Formula; Symmetry; Theory; E_f [eV per atom]
Nb15VS20; P4/mmm; ML-LDA; -1.2